Predictions of a model fitted to DFT for known or invented materials

Formula & Symmetry & Case & Method & Defect formation energy [eV] \\
\hline
Hf3Zr10P3C8N2 & R3 & neutral V(Hf) center, Hf-rich regime & ML-r2SCAN & 5.9 \\
Ag5Pd4 & I4/mmm & neutral V(Ag) center, Ag-rich regime & ML-r2SCAN & 1.1 \\
BaZnTe2O7 & Ama2 & neutral V(Ba) center, Ba-rich regime & ML-r2SCAN & 10.7 \\
BaRh3In2 & P6/mmm & neutral Rh vacancy, Rh-rich & ML-r2SCAN & 0.9 \\
Ta4Se9 & Cm & neutral V(Ta) center, Ta-rich regime & ML-r2SCAN+rVV10 & 4.0 \\
TaRuIrGa & I-4m2 & neutral V(Ta) center, Ta-rich regime & ML-r2SCAN & 2.5 \\
IrNb3Te6 & P6322 & neutral Te vacancy, Te-rich & ML-r2SCAN & 3.1 \\
Mg3Au2Ga2 & Cmmm & neutral Ga vacancy, Ga-rich & ML-r2SCAN & 0.6 \\
Y3Al & P63/mmc & neutral Al vacancy, Al-rich & ML-r2SCAN & 2.7 \\
ZnGeTeO6 & P42nm & neutral O vacancy, O-rich & ML-r2SCAN & 2.6 \\
Nb2AlC & R-3m & neutral Al vacancy, Al-rich & ML-r2SCAN & 2.6 \\
Y4FeCo3SiPd3 & P4/nmm & neutral V(Y) center, Y-rich regime & ML-r2SCAN & 2.9 \\